Surrogate-model predictions

Within estimated r²SCAN+rVV10, bcc Li (100)/hexagonal NbB2 (11-20) is found to have a work of separation of 2.6 J/m².